Formula	Space group	Method	Predicted band-gap energy [eV]
Be2Fe2GeThO8	R3, No. 146	ML-r2SCAN+U	2.50
Fr4MnSb2Br12	R-3m, No. 166	ML-r2SCAN+U+rVV10	2.31
RbMnGa3	Pm-3m, No. 221	ML-r2SCAN	0.00
K2Mg2BiSb	P4mm, No. 99	ML-r2SCAN+rVV10	1.30
Sr4PdPt3	Pmm2, No. 25	ML-r2SCAN	0.00
Mg4Nb2MoO12	R-3, No. 148	ML-r2SCAN	2.86
Ag6AuZn	Amm2	ML-r2SCAN	0.00
GeOF2	Pnna, No. 52	ML-r2SCAN+rVV10	4.91